Estimates from a network trained on simulations (not first-principles results).

[ML-HSE06] Sr₅InAg₄O₉ (P2₁2₁2₁): predicted least direct gap with spin-orbit coupling = 1.4 eV
[ML-r²SCAN] Nb₂Rh₂GaBi (I4̄2d): predicted least direct gap with spin-orbit coupling = 0.6 eV
[ML-r2SCAN+rVV10] K3CaSe3 (P21/c): predicted least direct gap with spin-orbit coupling = 1.7 eV
[ML-r2SCAN+rVV10] Li₃Sc₃SnGe₂Se₁₂ (P4̄m2): predicted least direct gap with spin-orbit coupling = 0.9 eV
[ML-r²SCAN] AgBiZnF6 (P-31c): predicted least direct gap with spin-orbit coupling = 2.8 eV
[ML-r2SCAN+rVV10] K₃AsSe₄ (Pnma): predicted least direct gap with spin-orbit coupling = 1.6 eV
[ML-r2SCAN+rVV10] Tl₂ThI₈ (C2/m): predicted least direct gap with spin-orbit coupling = 1.8 eV
[ML-GW (G0W0@r2SCAN)] Sr₄ZrN₄ (P1̄): predicted least direct gap with spin-orbit coupling = 2.2 eV